These calculated values have been blurred a little, so none is exact

| Crystal | Space group | System | Functional | Remark | Result |
|---|---|---|---|---|---|
| wurtzite GaN | P63mc | In on Ga's site next to Mn on Ga's site | approximate HSE | - | pairing energy (energy cost of separating the pair) for (In_Ga-Mn_Ga)^{0} formed from In_Ga^{0} + Mn_Ga^{0} 0.04 eV |
| 3C-SiC | F-43m | O on C's site next to interstitial H | approximate HSE | - | pairing energy (energy cost of separating the pair) for neutral pair from neutral constituents 2.81 eV |
| diamond cubic silicon | - | C_i–As_Si pair | approximate HSE | at or just beyond a band edge in HSE06 | trap level Et − Ev (+/2+) -0.22 eV |
| monoclinic ZrO2 | P21/c | Ga on Zr's site next to Mg on Zr's site | approximate HSE | the host may rearrange around Ga_Zr–Mg_Zr(0); the host may rearrange around Ga_Zr(+2); the host may rearrange around Mg_Zr(+2) | pairing energy (energy cost of separating the pair) for Fermi level at the host's own trapped hole's level 0.34 eV |